Machine-learning estimates, not calculations

ML-estimated HSE06 predicts that Re on Si's site next to Sc on Si's site in 4H-SiC (remark: shallow levels aren't counted) has a ε(-1/-2) − E_V of 3.14 eV. ML-HSE06 predicts that a complex of S at an O site and interstitial Co in Hf0.5Zr0.5O2 in hafnia's polar orthorhombic form, with Hf and Zr in alternate (001) planes (remark: shallow levels aren't counted) has a E(0/-1) − E_VBM of 4.79 eV. estimated HSE06 gives the H_i defect as a nearest neighbour of the Sc_Ga substitutional defect in cubic GaAs (remark: shallow levels aren't counted) a (+1/-1) level measured from the valence band maximum of 0.87 eV. ML-predicted HSE06 gives a complex of a Cr atom at an interstitial site and interstitial Ni in diamond cubic Si [Fd-3m] (remark: shallow levels aren't counted) a transition level above valence band (+1/0) of 1.06 eV. ML-predicted HSE06 predicts that a nearest-neighbor pair of a Fe_Ga substitution and an Al atom occupying an In site in In0.5Ga0.5As, with In and Ga in alternate (001) planes (the real alloy is mostly random) (remark: shallow levels aren't counted) has a transition level above valence band (0/-1) of 0.37 eV. ML-HSE06 gives O on the C site next to a Pd atom occupying a C site in diamond (C) (remark: shallow levels aren't counted) a -1/-2 ionization level above the VBM of 4.27 eV. surrogate HSE06 predicts that the 1NN complex of Ca on the Zr sublattice with Fe at a site normally held by Zr in baddeleyite (ZrO2) (remark: shallow levels aren't counted) has a -1/-2 thermodynamic level (from VBM) of 1.71 eV. surrogate HSE06 predicts that a complex of a single Na atom replacing Al and one H atom in an interstitial position at nearest-neighbour separation in 2H-AlN (remark: shallow levels aren't counted) has a +1/0 ionization level above the VBM of 0.68 eV. estimated HSE06 gives Ba occupying one Ga site paired with S substituting for N at nearest-neighbour distance in wurtzite GaN (remark: shallow levels aren't counted) a +1/0 level relative to the VBM of 0.73 eV. surrogate HSE06 predicts that a Co_i interstitial paired with a cobalt atom at an interstitial site in θ-Al2O3 (remark: shallow levels aren't counted) has a position of the +1/0 level above the VBM of 5.26 eV. ML-estimated HSE06 predicts that titanium at a silicon site paired with a lithium atom at an interstitial site in β-Si3N4 (remark: shallow levels aren't counted) has a 0/-1 thermodynamic level (from VBM) of 4.51 eV. estimated HSE06 gives an interstitial N atom adjacent to the Ni interstitial in monoclinic HfO2 (remark: shallow levels aren't counted) a 0/-1 thermodynamic level (from VBM) of 3.36 eV.